ML estimates for known or invented materials

crystal  space group  theory  result
ZrCu12Ti3  P4/mmm, No. 123  ML-r2SCAN  ρλ along the most favorable axis 12.0 ×10⁻¹⁶ Ω m²
AgCuZnGeS4  I-4, No. 82  ML-r²SCAN+rVV10  lattice vibrational free energy at 298 K -14 meV/atom
P14H14B2N2O12Pt  P-1, No. 2  ML-r²SCAN+rVV10 shifted to the HSE06 gap  absorption coefficient at 589 nm from direct transitions 0.0 per μm
Ti4TeBi4  I4/m, No. 87  ML-r2SCAN  ρλ along the most favorable axis 20.8 ×10⁻¹⁶ Ω m²